Output of a DFT surrogate.

| Formula | Symmetry | Functional | Result |
|---|---|---|---|
| Mg2Zr3OF14 | P1, triclinic | ML-DFT-r2SCAN | high-frequency relative permittivity 2.39 |
| C14H26N4O8S | P1, triclinic | ML-r²SCAN and r²SCAN+rVV10 | high-frequency relative permittivity 2.55 |
| Sm2YAl2Ga3O12 | P1, triclinic | ML-DFT-r2SCAN | ε_elec from r2SCAN 4.01 |
| Ba2Sn3O8 | C2/m, monoclinic | ML-DFT-HSE06 | high-frequency relative permittivity 3.35 |
| RbBa2U3Ga3O15 | C2/c, monoclinic | ML-r²SCAN+U and HSE06 | high-frequency relative permittivity 3.96 |
| RbZn2RhO4 | R-3m, rhombohedral | ML-DFT-HSE06 | high-frequency relative permittivity 4.42 |
| Sn2GeO4 | Pbam | ML-r²SCANh | high-frequency relative permittivity 5.03 |
| CaMgF6 | P-1 | ML-r²SCAN and HSE06 | high-frequency relative permittivity 2.24 |
| CsNaCdSiTe4 | I-42m, tetragonal | ML-r²SCANh | high-frequency relative permittivity 5.57 |
| Nb3MoO6 | R3, rhombohedral | ML-HSE06, on the structure from r²SCAN+U | high-frequency relative permittivity 8.6 |
| C10H14MgN4O8 | P-1, triclinic | ML-DFT-HSE06 | high-frequency relative permittivity 2.59 |
| BaSn4(VO4)6 | C2/m, monoclinic | ML-DFT-r2SCAN | high-frequency relative permittivity 3.47 |
| MgZnGe2P4 | P-1 | ML-HSEsol | high-frequency relative permittivity 9.0 |
| PtSc6Ga2O8 | Fm-3m, cubic | ML-DFT-HSE06 | high-frequency relative permittivity 7.08 |
| Mg2YSbO6 | R-3, rhombohedral | ML-DFT-r2SCAN | ε_elec from r2SCAN 3.44 |
| Pb6SiO8 | F-43m, cubic | ML-DFT-r2SCAN | ε_elec from r2SCAN 4.87 |